These calculated values have been blurred a little, so none is exact.

For a S(O)-Mg(Hf) pair in monoclinic HfO2, the pair binding energy (neutral pair from neutral constituents, energy cost of separating the pair) at the approximate HSE06 level of theory is 2.96 eV.
For Ge/Si0.15625Ge0.75Sn0.09375 grown on Ge(001), the approximate HSE06+SOC valence band discontinuity ΔEv (positive if higher in Ge) is -0.23 eV.
Result for the second Cu Σ13(510) GB structure with a tight-site vacancy, approximate r2SCAN level, ΔE_seg per defect: -1.8 eV.
Approximate HSE06 puts the (0/-) level relative to the valence band maximum for V(S) in molybdenite (MoS2) (P63/mmc) at about 0.97 eV.
System: vacancy-mediated Ni diffusion on the Zn sublattice in ZnS (F-43m, zinc-blende, -2 charge state, unpaired electrons: 2); functional: approximate r2SCAN; maximum saddle-point energy of jumps in which the solute moves: about 0.62 eV.
Property: metastable (2-/3-) level's depth below the conduction band minimum; system: Si on La's site next to interstitial O in hexagonal La2O3 (P-3m1) (remark: the host may rearrange around Si_La–O_i(-3)); approximate HSE06 value: 0.91 eV.
Turning to vacancy-mediated Nb diffusion on the Ni sublattice in Ni, the approximate r2SCAN activation energy for diffusion amounts to 2.9 eV.
With exchange and correlation described by approximate r2SCAN, the Em in the (0 0 1) plane for interstitial vanadium diffusion in SnO (P4/nmm, tetragonal, +3 charge state) (remark: The search reached its limit of time before it had tried every likely hop, so a lower path is likelier than usual; r2SCAN's barrier changed by +0.93 eV from the smaller supercell to the larger, so it may not be converged in the cell's size; The lowest form's or the saddle's largest moves, in the smaller cell and then in HSE06, add up to over 0.8 Å, so HSE06's value is less sure) is 1.99 eV.
For a system consisting of the Ir (111) (Fm-3m)/Li2PdO2 (001) (Immm) interface (remark: this method failed a lab check: a barrier's change between two metals on one substrate), the approximate r2SCAN+rVV10 with HSE06 band edges ΦBp is 1.23 eV.
In this work, the site-energy difference ΔE (AlAs interior − GaAs interior) for Be incorporated on Al or Ga sites at the AlAs/GaAs(001) heterojunction interface (1.56 x 10^14 cm^-2) at the approximate r2SCAN level is 0.4 eV.
With the approximate HSE06 functional, the pair binding energy (neutral pair from neutral constituents, energy cost of separating the pair) for a F(N)-Ca(Ga) pair in GaN works out to about 3.9 eV.
